Crystal & Space group & System & Functional & Remark & Result \\
\hline
interface of CdS$_{1-x}$Te$_{x}$ (x = 0.75) with Hg$_{0.3125}$Zn$_{0.5625}$Cd$_{0.125}$Te grown on CdTe(001) & - & - & ML-HSE06 + spin-orbit coupling & - & estimated E$_{g}$(CdS$_{0.25}$Te$_{0.75}$) 1.05 eV \\
Sc$_{4}$Co$_{3}$In & P4/mmm & - & ML-r²SCAN & - & normalized volume derivative of the magnetic moment, (V/M)(dM/dV) 1.33 \\
SrAu$_{2}$Al$_{5}$ & P$\bar{3}$m1 & - & ML-r²SCAN & - & density of states at the Fermi level with spin-orbit coupling 0.255 per eV per atom \\
Sr$_{2}$Pd$_{5}$Zn$_{5}$ & Pmmn & - & ML-r²SCAN & - & hyperbolic bandwidth 0.000 eV \\
Cd4Te3S & Pmn21 & As on S's site, in the growth that favours it most & ML-r²SCAN+rVV10 with HSE06 band edges & further charges may be stable & charge-state -1 formation energy (E$_{F}$ at the VB maximum) 1.37 eV \\
Tb$_{4}$Si$_{3}$S$_{12}$ & P2$_{1}$/c & - & ML-r²SCAN & - & cell volume per atom 21.8 Å³ per atom \\
Im-3m Na(110) on R-3m Y2C(0001) & - & - & ML-r²SCAN+rVV10 & - & Φ(Na) − Φ(Y$_{2}$C) -1.12 eV \\
Zr5MoTi4 & P4/mmm & - & ML-r²SCAN & - & Debye sound velocity v$_{D}$ 2.58 km s⁻¹ \\